An yttrium-for-arsenic substitution in Sr3As14 (P2_1/c) was studied in ML-r2SCAN+rVV10 with HSE06 band edges (remark: further charges may be stable), where its trap level Et − Ev (+/0) equals 0.5 eV.

HfH5Pd2IO4F4 (Immm) was studied in ML-hybrid DFT (HSE06), where its estimated band gap equals 2.5 eV.

bilayer PdTe was studied in ML-r2SCAN+rVV10 (remark: this method failed a lab check), where its ideal work of separation equals 0.76 J m-2.

Within ML-r2SCAN+rVV10, HgLaBaSe3 (R-3c) is found to have an effective mass of holes of 1.3 m_e.